Machine-learned estimates follow: all values approximate what the named method would give, and none is a calculation or measurement. Some random noise has been added.

The ML-predicted r2SCAN segregation energy for one arsenic atom in place of a host Ge atom at the junction of La (fcc) and Ge(110) (remark: an idealized interface) is -1.7 eV.
Note on a single boron atom replacing Si at the VGe₂/SiGe(110) interface (remark: an idealized interface): segregation energy per atom (most stable interface position minus a position inside the semiconductor) with ML-predicted r2SCAN is -0.07 eV.
For the segregation energy per dopant atom of the S_Ge substitutional defect at the interface of Nb on Ge(111) (remark: an idealized interface), ML-predicted r2SCAN yields about -3.6 eV.
Checked the ML-predicted r2SCAN best-site segregation energy for an interface between Hf₂La₂O₇ and Si(001) containing an interstitial chlorine atom (remark: an idealized interface; a learned potential made the glass) and got about -3.65 eV.
[ML-predicted r2SCAN] The segregation energy (energy change on moving the dopant from inside the semiconductor to its most stable interface site) for a substitutional phosphorus atom at the plane of contact between ScCo (relaxed from COD 1523971) and Si(110) (remark: an idealized interface) is -2.35 eV.
Using ML-predicted r2SCAN, we find that the segregation energy per atom (most stable interface position minus a position inside the semiconductor) for the ZrVSi (relaxed from COD 9008332)/SiGe(001) heterointerface hosting the P_Si substitutional defect (remark: an idealized interface) is about -1.1 eV.
The predicted segregation energy (final minus initial energy as the dopant leaves the semiconductor interior for the best interface site) for the C_i defect at the buried interface of Hf₅Sn₃-covered Ge(001) (remark: an idealized interface), using ML-predicted r2SCAN, is -3.2 eV.
